Approximate values from a learned model for possibly hypothetical materials (not calculations).

1. C3H4CuN3S (space group P2_1/c): ML-HSE06 hybrid DFT predicted band gap 3.91 eV
2. CuFe(CO3)2 (space group P-1): ML-HSE06 hybrid DFT predicted band gap 2.57 eV
3. Na4Ce4Tl8Br3Cl21 (space group Fm-3m): ML-HSE06 hybrid DFT predicted band gap 4.06 eV
4. K7LiSi8 (space group Pa-3): ML-HSE06 hybrid DFT predicted band gap 2.33 eV
5. Ba7H12Br2 (space group P-6): ML-HSE06 hybrid DFT predicted band gap 4.40 eV
6. Mn2HfPaO8 (space group Cmmm): ML-HSE06 hybrid DFT predicted band gap 0.20 eV
7. Cs5La3SiP9 (space group C2/m): ML-HSE06 hybrid DFT predicted band gap 1.02 eV
8. SrY4Cu2SiSe8S2 (space group P-1): ML-HSE06 hybrid DFT predicted band gap 2.30 eV
9. KZnScS3 (space group Cmcm): ML-HSE06 hybrid DFT predicted band gap 3.15 eV
10. Rb4Pr2Cd4Te3O18 (space group P-1): ML-HSE06 hybrid DFT (remark: 4f levels left out) predicted band gap 3.32 eV
11. Ca5Mn6V2ZnCr4 (space group Pm-3m): ML-HSE06 hybrid DFT predicted band gap 0.00 eV
12. SnTa2Te4 (space group P2_1/c): ML-HSE06 hybrid DFT predicted band gap 0.00 eV
13. Ag2CaHfS4 (space group C2/c): ML-HSE06 hybrid DFT predicted band gap 2.09 eV
14. Rb2Ba3Ta2W2O15 (space group P-3m1): ML-HSE06 hybrid DFT predicted band gap 4.14 eV
15. Zr3SnSbTe5 (space group P-3m1): ML-HSE06 hybrid DFT predicted band gap 0.00 eV
16. CdGa10Ag2TeSe16 (space group P-6m2): ML-DD-r²SCANH predicted band gap 1.33 eV
17. CuIn5Te8 (space group P-42m): ML-HSE06 hybrid DFT predicted band gap 1.10 eV
18. KNaFeGeO4 (space group I-4): ML-HSE06 hybrid DFT predicted band gap 2.46 eV
19. Mn2CrV3(PF4)6 (space group P1): ML-HSE06 hybrid DFT predicted band gap 2.48 eV
20. SnGe2Mn (space group I-42d): an ML model of an optimally tuned hybrid with spin-orbit coupling predicted band gap 0.37 eV
21. Bi2W3O12 (space group Pca2_1): ML-HSE06 hybrid DFT predicted band gap 3.62 eV
22. CaSn3Ge (space group Cm): ML-HSE06 hybrid DFT predicted band gap 0.00 eV
23. Ga2TeS2 (space group R3m): ML-HSE06+D3 predicted band gap 2.03 eV
24. Sc4O4N (space group P21): ML-HSE06 hybrid DFT predicted band gap 0.00 eV
25. Tc2WO6F6 (space group P3): ML-HSE06 hybrid DFT predicted band gap 1.87 eV
26. BeCl2 (beryllium chloride) (space group P4_2/n): ML-HSE06 hybrid DFT predicted band gap 7.69 eV
27. CsBiTe2 (space group P63/mmc): ML-DD-r²SCANH with spin-orbit coupling predicted band gap 1.23 eV
28. Sr5SiSb2 (space group P-3): ML-G0W0 with spin-orbit coupling predicted band gap 0.83 eV
29. Ba4Sr9TiB6N16 (space group P2/m): ML-HSE06 hybrid DFT predicted band gap 2.63 eV
30. Gd2CoMnO6 (space group Cm): ML-HSE06 hybrid DFT predicted band gap 2.55 eV
31. Al3H4Mn2(AsO4)3 (space group P-1): ML-HSE06 hybrid DFT predicted band gap 4.61 eV
32. AgMn2InSe4 (space group R-3m): ML-G0W0 with spin-orbit coupling predicted band gap 0.48 eV